Machine-learning estimates (not first-principles results)

Mo2C contact to AlGaSb2(001) by ML-DFT-r2SCAN -> energy per unit interface area 1.45 J/m²
Sr2Ho2O5 in Cmcm, orthorhombic by ML-DFT-r2SCAN (remark: without LO-TO splitting) -> highest phonon wavenumber at q = 0 (without LO–TO splitting) 601 cm-1
4H-SiC–a-Lu0.5P0.5O1.22N0.52 interface by ML-r2SCAN with hybrid band edges (remark: a learned potential made the glass; this method failed a lab check) -> conduction band offset (CBO, Lu0.5P0.5O1.22N0.52 minus 4H-SiC) 2.07 eV
Gd2ZnCrO6 in C2/m by ML-r2SCAN+U -> mh* 4.0 mₑ
CaSb in Pbca, orthorhombic by ML-r2SCAN+rVV10 -> formation energy per atom -1.08 eV atom⁻¹
PbZr0.25Sn0.75O3/NaNbO3 on YInO3(001) by an ML model of a dielectric-dependent hybrid + spin-orbit coupling (remark: this method failed a lab check) -> conduction band offset ΔEc (positive if lower in PbZr0.25Sn0.75O3) -0.80 eV
amorphous 77B2O3–23HfO2 (mol%) by ML-r2SCAN+rVV10 (remark: a learned potential made the glass) -> formation energy per atom (E_form) -2.72 eV atom⁻¹
ZnMgS (Zn content 31.25%)/AlGaAs (Al content 81.25%) heterojunction, pseudomorphic on GaAs(001) by ML-HSE06 + spin-orbit coupling (remark: this method failed a lab check) -> conduction band offset ΔEc (positive if lower in Zn0.3125Mg0.6875S) -0.01 eV